Predictions of a model fitted to DFT for possibly hypothetical materials (not simulated directly):

With ML-r2SCAN with hybrid band edges, we obtain for amorphous Si0.7Zn0.3O1.7 on 4H-SiC (remark: a learned potential made the glass; this method failed a lab check) an electron barrier of 1.42 eV. With ML-r2SCAN with hybrid band edges, we obtain for Sr0.6Si0.4O1.4 on top of indium antimonide (remark: a learned potential made the glass; this method failed a lab check) an electron barrier of 3.47 eV. With ML-r2SCAN with hybrid band edges, we obtain for Al0.9Ca0.1O1.45 on top of gallium antimonide (remark: a learned potential made the glass; this method failed a lab check) an electron barrier of 2.37 eV. Calculations on Sr0.6Ge0.4O1.02N0.25 on top of gallium nitride with ML-r2SCAN with hybrid band edges (remark: a learned potential made the glass; this method failed a lab check) yield an electron barrier of 1.08 eV. With ML-r2SCAN with hybrid band edges, we obtain for Ca0.8Zn0.2O1.2 on top of gallium nitride (remark: a learned potential made the glass; this method failed a lab check) an electron barrier of 0.85 eV. Calculations on amorphous Nb0.9Nd0.1O1.75N0.44 on monolayer WSe2 with ML-r2SCAN with hybrid band edges (remark: a learned potential made the glass; this method failed a lab check; 4f levels left out) yield an electron barrier of -0.45 eV. With ML-r2SCAN with hybrid band edges, we obtain for Y0.7Nb0.3O1.8 on top of single-layer tungsten disulfide (remark: a learned potential made the glass; this method failed a lab check) an electron barrier of 2.10 eV. With ML-r2SCAN with hybrid band edges, we obtain for PTaO5 on top of indium phosphide (remark: a learned potential made the glass; this method failed a lab check) an electron barrier of 2.35 eV. Calculations on BO0.33P0.78 on top of single-layer molybdenum disulfide with ML-r2SCAN with hybrid band edges (remark: a learned potential made the glass; this method failed a lab check) yield an electron barrier of 1.23 eV. With ML-r2SCAN with hybrid band edges, we obtain for P0.8Be0.2O2.2 on top of single-layer tungsten disulfide (remark: a learned potential made the glass; this method failed a lab check) an electron barrier of 2.56 eV. Calculations on NbTmO4 on top of single-layer tungsten diselenide with ML-r2SCAN with hybrid band edges (remark: a learned potential made the glass; this method failed a lab check; 4f levels left out) yield an electron barrier of 0.60 eV. With ML-r2SCAN with hybrid band edges, we obtain for zirconia on top of single-layer tungsten disulfide (remark: a learned potential made the glass; this method failed a lab check) an electron barrier of 1.41 eV.